Predictions of a model fitted to DFT for materials that may not exist (not first-principles results).

ML-DFT-r2SCAN gives the Ge₅O(AsO₄)₆(0001) surface in R3̄ (from the bulk band edges) a VBM depth below vacuum of 9.27 eV.
ML-DFT-r2SCAN predicts that the (0001) surface of KRuF6 in R-3m (from the bulk band edges) has a VBM depth below vacuum of 8.23 eV.
ML-r²SCAN+rVV10 predicts that the O₁₂H₃₆AgTiI₁₂N₄(001) surface in P1̄ (from the bulk band edges) has a VBM depth below vacuum of 4.86 eV.
ML-r²SCAN+rVV10 predicts that the (110) surface of Ag2NiO2F4 in C2/m (from the bulk band edges) has a VBM depth below vacuum of 6.55 eV.
ML-DFT-r2SCAN gives the Na₂CdTe₂O₈(001) surface in P2₁ (from the bulk band edges) a VBM depth below vacuum of 6.89 eV.
ML-DFT-HSE06 gives the InB₃O₆(100) surface in C2 (from the bulk band edges) a VBM depth below vacuum of 9.08 eV.
ML-DFT-HSE06 predicts that the BaZnO₂(130) surface in Cmcm (from the bulk band edges) has a VBM depth below vacuum of 4.54 eV.
ML-DFT-HSE06 predicts that the SmCd₁₄Ga₈Ag₇S₃₁(1̄11) surface in P1̄ (from the bulk band edges) (remark: 4f levels left out) has a VBM depth below vacuum of 6.49 eV.
ML-DFT-HSE06 gives the (010) surface of GeH5CNO in Cc (from the bulk band edges) a VBM depth below vacuum of 6.04 eV.
ML-DFT-HSE06 predicts that the (01-11) surface of CaZnSeS in P3m1 (from the bulk band edges) has a VBM depth below vacuum of 5.45 eV.
ML-r²SCAN+rVV10 gives the Al₂PBr₃(110) surface in I4̄2d (from the bulk band edges) a VBM depth below vacuum of 6.84 eV.
ML-DFT-r2SCAN predicts that the monoclinic YNiO₃(010) surface (from the bulk band edges) has a VBM depth below vacuum of 5.72 eV.